Estimates from a network trained on simulations for possibly hypothetical materials (not first-principles results):

a-Ti0.56Hf0.22La0.22O1.89 | ML-r2SCAN+rVV10 (remark: a learned potential made the glass) | density ρ 5.8 g/cc